Estimated by a model fitted to DFT

{"compound": "4H-SiC", "space_group": "P63mc", "system": "Pd on Si's site next to Sn on C's site", "method": "estimated HSE06", "E_B (neutral) [eV]": 1.23}